Estimates, from a fitted model

# ML-estimated static dielectric constant ε(0)
TaGd₃Ge₃O₁₃ 14.8
HgH₃NO₅ 7.0
ordered Hf₀.₇₅Zr₀.₂₅O₂ 21.4
KP₃O₈ 5.7
BaCeAsO 22.2
Nb₄SrBa₄O₁₅ 53
Ba₀.₅₇Sr₀.₄₃TiO₃ 629
K₀.₉₅Mg₀.₄Ni₁.₆Se₂ 11.9
Y₀.₅₅Er₀.₄₅PO₄ 8.3
Y₀.₁Al₀.₉N 11.7
Ba7Nb3Fe3TeS21 17.1
Yb₂GeFeO₆ (Pnma) 18.4
Fe₂TaNaC₂O₉ 13.7
HoSO₃ 10.6
Nb₃NdBa₃O₁₂ 42.9
Sr₀.₆Ba₂.₄GdRhO₆ (R-3c) 17.0
Mo3O8Sr2 13.6
Zr₃Mg₃Ca₈Ge₂N₁₄ 19.1
WCoTlNa₃S₆ 10.1
AuAlSe₂ (I-42d) 10.8
W₆Dy₅BaK₇O₃₀ 18.4
La₄Be₃Li₆O₁₂ 18.6
NdAl3B3.76Fe0.24O12 (R32) 10.1
Na2CaNb4O12 39.4
KNaPrNb₀.₉Ta₀.₁O₅ 17.2
La₃Rb₂Si₂N₅O₂₂ 7.2
Tc₂La₂O₇ 23.7
Ba2O6TaTm 31.5
Ag₂Se₀.₀₄S₀.₉₆ 19.0
CsCu₄As₃O₁₂ 8.0
GaTbBaO₄ 16.1
CuSr₂Ge₂O₇ 8.8